Compound & Symmetry & Theory & Shear modulus [GPa] \\
\hline
SrNi₁₀Sb₆ & No. 15 & ML-r2SCAN+rVV10 & 44.5 \\
Hf₂CuAl₃ & No. 194 & ML-r²SCAN & 97 \\
Ti₂Te & No. 129 & ML-r2SCAN+D4 & 32.5 \\
KPtMg & No. 187 & ML-r2SCAN+rVV10 & 13.8 \\